Approximate values from a learned model for possibly hypothetical materials (not calculations)

ML-r2SCAN run on La2NiTiO6 [R-3] finished: hole mass = 2.69 m_e